These calculated values have been blurred a little, so none is exact

baddeleyite-type HfO2, Ca on the Hf sublattice as a nearest neighbour of a single Sc atom replacing Hf by approximate HSE06 (remark: the host may rearrange around Ca_Hf–Sc_Hf(0); the host may rearrange around Ca_Hf(0)) => binding energy with pair and constituents neutral 0.8 eV
wurtzite GaN, C occupying one Ga site adjacent to C substituting for Ga by approximate HSE06 => defect-pair binding energy for C_Ga(+1) + C_Ga(+1) → C_Ga–C_Ga(+2) 0.68 eV
4H-SiC, N replacing a C atom paired with Sc replacing a Si atom by approximate HSE06 => binding energy (positive if they attract) (between neutral defects) 3.74 eV